Learned estimates of DFT results for known or invented materials.

At the ML-r2SCAN+rVV10 level, CdF2(111) (Fm-3m) on an InNbO4(010) (Cmcm) substrate (remark: this method failed a lab check) shows an ideal work of separation of 1.1 J/m².